Neural-network predictions for materials that may not exist.

Within ML-r²SCAN+rVV10 with HSE06 band edges, C2/m NbSb2(20-1) on P42/nmc ZrO2(001), fit 2 (remark: this method failed a lab check) is found to have an electron barrier of 1.32 eV.
Within ML-r²SCAN+rVV10, Cs2 S6 Sc2 Zr1 (C2/m) is found to have a hole mass of 0.76 m_e.
Within ML-r²SCAN+rVV10, the Au (111) [Fm-3m]/Ta2Si (211) [I4/mcm] interface (remark: this method failed a lab check) is found to have a work of separation of 3.31 J/m².
Fm-3m Pt(100) on I-4 ZnIn2Se4(100) was studied in ML-r²SCAN+rVV10 (remark: this method failed a lab check), where its work of separation equals 2.26 J/m².